formula  symmetry  functional  remark  result
AuPdSr4  F-43m  ML-DFT-r2SCAN  -  DOS at E_F 0.63 per eV per atom
C30H22P2S6  P-1  ML-r²SCAN+rVV10 shifted to the HSE06 gap  -  long-wavelength refractive-index anisotropy 0.41
RbC2N2I3  Pmmn  ML-r²SCAN + SOC  -  electronic band gap at the r2SCAN+SOC level 3.45 eV
In4Sr2Y  Cmmm  ML-DFT-r2SCAN  -  interband contribution to ε_2 at 0.75 eV 32.1
Sr3CaMn3SbO9  C2/c  ML-DFT-r2SCAN  -  energy of the lowest non-ferromagnetic order relative to the ferromagnetic state -80 meV per magnetic atom
CdK2Na2Sb2  R-3m  ML-r²SCAN+rVV10 shifted to the HSE06 gap  -  refractive index at 589 nm (E ⊥ c) 2.77
amorphous Co43B43Fe10W4  -  ML-DFT-r2SCAN  a learned potential made the glass  mean bond distance 2.300 Å
Co4ZrSr3Si3B4  Cm  ML-DFT-r2SCAN  probably metallic, and in good metals electrons carry most of the heat  κ_ph,min 1.11 W/m-K